# Values estimated by a neural network for real and hypothetical materials (not calculations)

With ML-r2SCAN, we obtain for Pr7InNb8O32 (space group C2) (remark: 4f levels left out) a r2SCAN band gap without spin-orbit coupling of 4.01 eV.

Calculations on LiHfBiS4 (space group Imma) with ML-r2SCAN yield a r2SCAN band gap without spin-orbit coupling of 1.50 eV.

Calculations on Li2Pd(SO4)2 (space group P-1) with ML-r2SCAN yield a r2SCAN band gap without spin-orbit coupling of 1.96 eV.

Calculations on AgNiVO4 (space group P212121) with ML-r2SCAN yield a r2SCAN band gap without spin-orbit coupling of 1.88 eV.

With ML-r2SCAN, we obtain for CuNiBi2Br2O4 (space group P21/m) a r2SCAN band gap without spin-orbit coupling of 0.71 eV.

With ML-r2SCAN, we obtain for FrZnH3 (space group Pmmn) a r2SCAN band gap without spin-orbit coupling of 3.77 eV.

With ML-r2SCAN, we obtain for Cs3BaAl3GeS11 (space group P21/m) a r2SCAN band gap without spin-orbit coupling of 2.76 eV.

Calculations on C14H12CoN4 (space group C2/c) with ML-r2SCAN yield a r2SCAN band gap without spin-orbit coupling of 1.88 eV.

Calculations on GaC5NH5Br3 (space group P-1) with ML-r2SCAN yield a r2SCAN band gap without spin-orbit coupling of 3.60 eV.

Calculations on C6H4HgN4O2 (space group C2/c) with ML-r2SCAN yield a r2SCAN band gap without spin-orbit coupling of 2.42 eV.

With ML-r2SCAN, we obtain for K3IrZn2O6 (space group C2/m) a r2SCAN band gap without spin-orbit coupling of 0.38 eV.

With ML-r2SCAN, we obtain for RbNaLa2Br8 (space group P1) a r2SCAN band gap without spin-orbit coupling of 3.93 eV.